Properties predicted by machine learning for materials that may not exist (not calculations):

We ran an ML model of a learned potential on amorphous La43S35Sc22 oxide and found that its specific mass is 4.67 g cm⁻³. When AgInTeS4 (space group Imma) is calculated with ML-DFT-r2SCAN, the hole effective mass mp* is 0.86 m0. When Mo5Se4S4 (space group P-1) is calculated with ML-r²SCAN+rVV10, the bare plasma frequency ωpl is 1.22 eV. When Li incorporated on the Cd sublattice in cadmium carbodiimide (space group R-3m) is calculated with ML-r²SCAN with HSE06 band edges (remark: further charges may be stable), the charge-state transition level (−/0) referenced to the VBM is 0.33 eV.